Machine-learning estimates, not calculations

Task: estimate the surrogate r2SCAN+rVV10 result for the V₃B₂(100) (P4/mbm)/CuCrO₂(11-20) (R-3m) interface (remark: this method failed a lab check: work of separation).
Answer: ideal work of separation 3.24 J/m²

Task: estimate the surrogate r2SCAN+rVV10 result for the ScSe(100) (Fm-3m)/SrHBr(001) (P4/nmm) interface (remark: this method failed a lab check: work of separation).
Answer: ideal work of separation 0.23 J/m²

Q: What does surrogate r2SCAN+rVV10 give for the LaSb(100) (Fm-3m)/Ti₅Al₂C₃(0001) (R-3m) interface?
A: The ideal work of separation is 2.3 J/m².

Q: What does surrogate r2SCAN+rVV10 give for the Nd₂O₂Se(01-11) (P-3m1)/CaZnF₄(101) (I4₁/a) interface?
A: The ideal work of separation is 1.22 J/m².

Q: What does surrogate r2SCAN+rVV10 give for the FePd(001) (P4/mmm)/SrN₂O₆(100) (Pa-3) interface (remark: this method failed a lab check: work of separation)?
A: The ideal work of separation is 3.82 J/m².

Task: estimate the surrogate r2SCAN+rVV10 result for the GeSe(100) (Pnma)/KErTe₂(0001) (R-3m) interface.
Answer: ideal work of separation 0.32 J/m²

Q: What does surrogate r2SCAN+rVV10 give for the BaSnF₆(11-20) (R-3)/SrTiN₂(001) (P4/nmm) interface?
A: The ideal work of separation is 0.64 J/m².

Task: estimate the surrogate r2SCAN+rVV10 result for the TiSi(001) (Pnma)/CuAl₂(211) (I4/mcm) interface.
Answer: ideal work of separation 2.74 J/m²

Task: estimate the surrogate r2SCAN+rVV10 result for the Dy(0001) (P6₃/mmc)/MoO₂(010) (P2₁/c) interface.
Answer: ideal work of separation 3.78 J/m²

Task: estimate the surrogate r2SCAN+rVV10 result for the Ca₃PN(110) (Pm-3m)/AgInTe₂(110) (I-42d) interface.
Answer: ideal work of separation 1.23 J/m²

Q: What does surrogate r2SCAN+rVV10 give for Pm-3m KTaO3(110) on Pn-3m SiC2N4(110)?
A: The ideal work of separation is 0.69 J/m².

Q: What does surrogate r2SCAN+rVV10 give for the Ta(110) (Im-3m)/TlI(001) (Cmcm) interface (remark: this method failed a lab check: work of separation)?
A: The ideal work of separation is 1.27 J/m².